P11H3 (Cm), (001) surface by ML-r²SCAN+rVV10 -> E$_{vac}$ − E$_{VBM}$ 5.13 eV
PdV$_2$O$_6$(100) surface (P$\bar{1}$, no. 2) by ML-r²SCAN+U+rVV10 -> E$_{vac}$ − E$_{VBM}$ 6.81 eV
C$_{14}$H$_{20}$N$_2$S$_2$(001) surface (P$\bar{1}$, no. 2) by ML-r2SCAN -> E$_{vac}$ − E$_{VBM}$ 4.78 eV
Ca$_2$P$_6$O$_{17}$(103) surface (P2$_1$, no. 4) by ML-r²SCAN+rVV10 -> E$_{vac}$ − E$_{VBM}$ 7.55 eV
Na$_2$Si$_7$As$_6$(010) surface (P2$_1$/m, no. 11) by ML-r2SCAN -> E$_{vac}$ − E$_{VBM}$ 4.24 eV
CaTi$_4$O$_9$(100) surface (P4/n, no. 85) by ML-r2SCAN -> E$_{vac}$ − E$_{VBM}$ 6.92 eV
YTi$_3$N$_5$(1$\bar{1}$0) surface (P$\bar{1}$, no. 2) by ML-r2SCAN -> E$_{vac}$ − E$_{VBM}$ 4.49 eV
TlCaAsCl$_6$(10$\bar{1}$1) surface (P312, no. 149) by ML-r²SCAN+rVV10 -> E$_{vac}$ − E$_{VBM}$ 6.83 eV
delta-Ga$_2$O$_3$(111) surface by ML-r²SCAN+U -> E$_{vac}$ − E$_{VBM}$ 7.25 eV
Li6Zn2CdSn3Te12 (P-1), (001) surface by ML-r2SCAN -> E$_{vac}$ − E$_{VBM}$ 5.50 eV
TbCs$_3$S$_3$(0001) surface (R$\bar{3}$, no. 148) by ML-r2SCAN (remark: 4f levels left out) -> E$_{vac}$ − E$_{VBM}$ 2.59 eV
MgZnBr4 (I41cd), (100) surface by ML-r2SCAN -> E$_{vac}$ − E$_{VBM}$ 7.13 eV
LiTiO$_2$F(101) surface (I4/mcm, no. 140) by ML-r2SCAN -> E$_{vac}$ − E$_{VBM}$ 7.55 eV
Sr$_2$PaN$_3$(010) surface (Fddd, no. 70) by ML-r²SCAN+rVV10 -> E$_{vac}$ − E$_{VBM}$ 2.78 eV
RbTlGa$_2$Te$_3$(131) surface (P2/m, no. 10) by ML-r²SCAN+rVV10 -> E$_{vac}$ − E$_{VBM}$ 4.40 eV
Be$_3$TeSe$_2$(110) surface (Cmc2$_1$, no. 36) by ML-r²SCAN+rVV10 -> E$_{vac}$ − E$_{VBM}$ 6.10 eV